These calculated values have been blurred a little, so none is exact

SiC, B_int, q = +1, 4H by approximate r2SCAN => migration energy (within the (0 0 1) plane) 0.9 eV